| compound | space group | system | theory | remark | (1+/0) charge transition level above the VBM [eV] |
|---|---|---|---|---|---|
| AlAs | F-43m, No. 216 | rhodium substituting for aluminum | ML-r2SCAN with HSE06 band edges | further charges may be stable | 0.60 |
| SrZnV2O7 | P21/c | Ga on O's site | ML-HSE06 | further charges may be stable | 3.25 |
| Zn2SnO4 | P4_122, No. 91 | antimony substituting for tin | ML-HSE06 | further charges may be stable | 3.31 |
| BiB3O6 | P21/c | V on Bi's site | ML-r2SCAN with HSE06 band edges | further charges may be stable | 1.52 |
| Cu2CdSiSe4 | Pmn21 | Y on Cd's site | ML-r2SCAN with HSE06 band edges | further charges may be stable | 1.56 |
| GaLa3N4 | Cm | N vacancy | ML-DD-RSH-CAM | further charges may be stable | 2.05 |
| MgBeSiC2 | P3m1, No. 156 | native carbon interstitial | ML-DD-RSH-CAM | further charges may be stable | 1.00 |
| HfSe3 | P2_1/m, No. 11 | fluorine substituting for selenium | ML-HSE06 | further charges may be stable | 0.94 |
| Y2Nb2O5I2 | I4/mmm, No. 139 | niobium-on-yttrium antisite | ML-HSE06 | further charges may be stable | 0.43 |
| InSe | R3m, No. 160 | fluorine substituting for selenium | ML-HSE06 | further charges may be stable | 0.92 |
| ordered In0.5Al0.5N | Pna2_1, No. 33 | oxygen substituting for nitrogen | ML-HSE06 | further charges may be stable | 2.76 |
| AgGa3As2Se2 | P-4m2, No. 115 | strontium substituting for silver | ML-r2SCAN with HSE06 band edges | further charges may be stable | 0.95 |
| ordered GaSb0.875P0.125 | F-43m, No. 216 | antimony-on-gallium antisite | ML-r2SCAN with HSE06 band edges | further charges may be stable | 0.52 |
| Ra2Al2SbHO8 | C2/m, No. 12 | aluminum-on-radium antisite | ML-r2SCAN with HSE06 band edges | further charges may be stable | 3.64 |
| Ga2YN3 | Imm2, No. 44 | nitrogen-on-yttrium antisite | ML-DD-RSH-CAM | further charges may be stable | 1.67 |
| ordered ZnSe0.5S0.5 | P-4m2, No. 115 | praseodymium substituting for zinc | ML-r2SCAN with HSE06 band edges | further charges may be stable; 4f levels left out | 2.72 |